Neither calculated nor measured, every value below is a machine-learned model's estimate of what the named method would find. Some random noise has been added.

The entry for the S_i defect at the interface of Si(111) with an overlayer of Nb6C5 (remark: an idealized interface) records the ML-estimated r2SCAN minimum segregation energy (interface minus semiconductor interior, at the most favourable site) as about -3.3 eV.
At the ML-estimated r2SCAN+rVV10 level, the work of separation for NiSi(011) (MnP structure) covered first with 12.6 atoms of F per square nanometre and then with Pb(001) (remark: this method has passed no lab check, and failed one on pairs that react) is 0.7 J/m².
ML-estimated HSE06 puts the defect-pair binding energy for N at a site normally held by Ge as a nearest neighbour of Zn substituting for Ge in Ge (Fd-3m) (remark: all defects neutral) at about 1.73 eV.
Note on S at an interstitial site in the first coordination shell of the W-on-Ge substitution in SiGe: defect binding energy (pair and separate parts all uncharged, positive means bound) with ML-estimated HSE06 is 1.57 eV.
The ML-estimated HSE06 prediction for the binding energy (separated minus paired, all defects neutral) of the first-neighbour pair formed by the Sb-on-Ga substitution and a single H atom replacing O in Ga2O3 is 1.4 eV.
The entry for the nearest-neighbour pair of a single Zr interstitial and the La_B substitutional defect in cubic BN records the ML-estimated HSE06 neutral complex binding energy as -0.1 eV.
With exchange and correlation described by ML-estimated HSE06, the neutral-state binding energy for an interstitial Li atom and the Mn interstitial side by side in Cu2O is 1.4 eV.
Within ML-estimated r2SCAN, the interface segregation energy (lowest-energy interface site minus semiconductor bulk site) for the Pt_i defect at the interface of IrGe on Si(111) (remark: an idealized interface) comes to -1.5 eV.
The predicted interfacial work of separation for Sr(111) on W2B(101) (CuAl2 structure) with a sheet density of 4.1e14 B atoms per cm² between them (remark: this method has passed no lab check, and failed one on pairs that react), using ML-estimated r2SCAN+rVV10, is about 2.4 J/m2.
The segregation energy (energy change on moving the dopant from inside the semiconductor to its most stable interface site) obtained with ML-estimated r2SCAN for Li at an interstitial site sitting between the ZrPt3 (relaxed from COD 1522858) film and the SiGe(110) surface (remark: an idealized interface) is -1.3 eV.
ML-estimated r2SCAN+rVV10 | an overlayer of RuAl(110) on VC(110) (rock salt structure) with an amount of Ti equivalent to 0.67 ML at the buried interface (remark: this method has passed no lab check, and failed one on pairs that react) | interfacial work of separation (both surfaces relaxed, impurity retained by the one that binds it more strongly) | about 4.57 J/m²
The value we adopt for the ML-estimated r2SCAN+rVV10 work of separation (relaxed, with the impurity staying on whichever surface gives the lower energy) of the interface between Cd(0001) and B-ended Ta2B(001) (CuAl2 structure) containing Si at 0.85 monolayer coverage (remark: this method has passed no lab check, and failed one on pairs that react) is 1.20 J/m².
The predicted relaxed work of adhesion for a layer of Rh(111) on a substrate of HfO2(001) (tetragonal zirconia structure) with 13.1 atoms of P per square nanometre sandwiched between them (remark: this method failed a lab check: a work of adhesion's change between two substrates), using ML-estimated r2SCAN+rVV10, is 0.43 J/m².
Evaluating the binding energy for Pt occupying one Ge site directly beside an extra Fe atom between lattice sites in SiGe, ordered as zinc blende (the real alloy is random) (remark: all defects neutral) with ML-estimated HSE06 gives about 1.54 eV.
Note that the ML-estimated r2SCAN relaxed interfacial work of separation for Cu(111) bonded to TiN(001) (rock salt structure) with C at an areal density of 8.4 nm^-2 in between (remark: not checked against measurements) is 1.2 J/m2.
As for Pt at an interstitial site at the Ge(111) face beneath a layer of Gd5Si3 (remark: an idealized interface), the solute segregation energy (energy with the dopant at its preferred interface site less that with it in the semiconductor) with ML-estimated r2SCAN comes out at -3.6 eV.
For a system consisting of the As-on-Si substitution at the interface that Si(111) forms with Nb3Ga (relaxed from COD 1522559) (remark: an idealized interface), the ML-estimated r2SCAN segregation energy per atom (most stable interface position minus a position inside the semiconductor) is -0.6 eV.
